{"compound": "triclinic Ti4Ca5Sr5N12", "space_group": "P-1, triclinic", "system": "(011) facet, from the bulk band edges", "method": "ML-r²SCAN", "E_vac − E_VBM [eV]": 2.5}
{"compound": "monoclinic MgSb2", "space_group": "P21/c, monoclinic", "system": "(001) facet, from the bulk band edges", "method": "ML-r²SCAN", "E_vac − E_VBM [eV]": 4.7}
{"compound": "CaSnS3", "space_group": "Pnma", "system": "(100) surface, from the bulk band edges", "method": "ML-r²SCAN", "E_vac − E_VBM [eV]": 6.5}
{"compound": "orthorhombic Ge2Sb4Se7S3", "space_group": "Pmmm, orthorhombic", "system": "(130) facet, from the bulk band edges", "method": "ML-HSE06", "E_vac − E_VBM [eV]": 5.6}